ML-r2SCAN gives Si3Mg3Pt2 (Pmm2, No. 25) a bulk modulus of 107 GPa. ML-r2SCAN gives Y3Li2B4 (P-3m1, No. 164) a bulk modulus of 52 GPa. ML-r2SCAN predicts that CsRb2PdF5 (P4/mbm) has a bulk modulus of 29.8 GPa. ML-r2SCAN gives Be7Cu2O9 (P-1, No. 2) a bulk modulus of 201 GPa. ML-r2SCAN predicts that Ga2W (P4/mbm, No. 127) has a bulk modulus of 167 GPa. ML-r2SCAN+rVV10 predicts that MnSrSb2 (I4/mmm, No. 139) has a bulk modulus of 45.7 GPa. ML-r2SCAN+rVV10 gives InAsTe (Pnma, No. 62) a bulk modulus of 23.7 GPa. ML-r2SCAN+rVV10 predicts that AlSc4Li2As3Se4 (Cmc21, No. 36) has a bulk modulus of 66 GPa. ML-r2SCAN+rVV10 predicts that PtIrBa2N (P4/mmm, No. 123) has a bulk modulus of 82 GPa. ML-r2SCAN+rVV10 gives Cd8SrBaTe6Se4 (Cm, No. 8) a bulk modulus of 38.8 GPa. ML-r2SCAN predicts that Rh2MnS4 (Fd-3m, No. 227) has a bulk modulus of 105 GPa. ML-r2SCAN predicts that MoW12Ta3N24 (P63/mcm, No. 193) has a bulk modulus of 284 GPa. ML-r2SCAN+U+rVV10 gives ScHo3SrO7 (C2, No. 5) a bulk modulus of 144 GPa. ML-r2SCAN gives Cd3V2O8 (P21/c, No. 14) a bulk modulus of 79 GPa. ML-r2SCAN predicts that TiNiPdAu (I-4m2) has a bulk modulus of 193 GPa. ML-r2SCAN gives GaIrCoSc (F-43m, No. 216) a bulk modulus of 163 GPa. ML-r2SCAN predicts that Cu2Ba3O6 (I4/mmm, No. 139) has a bulk modulus of 99 GPa. ML-r2SCAN predicts that Al2GaCu2Ba (Cmcm, No. 63) has a bulk modulus of 75 GPa. ML-r2SCAN predicts that ZrGaSr2S5 (Cmc21, No. 36) has a bulk modulus of 52 GPa. ML-r2SCAN predicts that NbLi5O5 (C2/m, No. 12) has a bulk modulus of 103 GPa. ML-r2SCAN predicts that Sr3Zn2Al7 (Cccm) has a bulk modulus of 55 GPa. ML-r2SCAN predicts that In4Au3NiLu2 (P-4m2, No. 115) has a bulk modulus of 97 GPa. ML-r2SCAN+rVV10 predicts that Ti2Rb2Se5 (Pc, No. 7) has a bulk modulus of 25.5 GPa. ML-r2SCAN gives La2PtIr3 (P-3m1) a bulk modulus of 165 GPa.